Surrogate-model predictions

diamond cubic Si, F-N pair (F_Si–N_i); ML-estimated HSE06 (remark: shallow levels aren't counted); transition level above valence band (+1/0): 0.74 eV
monoclinic HfO2, Mo-S pair (Mo_Hf–S_O); ML-predicted HSE06 (remark: shallow levels aren't counted); transition level above valence band (+1/0): 3.08 eV
cubic Sc2O3 (space group Ia-3, cubic), complex formed by a vacancy on the Sc sublattice and vanadium at an interstitial site; ML-HSE06 (remark: shallow levels aren't counted); transition level above valence band (+2/0): 1.1 eV
2H-AlN, Be-P pair (Be_Al–P_Al); ML-estimated HSE06 (remark: shallow levels aren't counted); transition level above valence band (-1/-3): 5.39 eV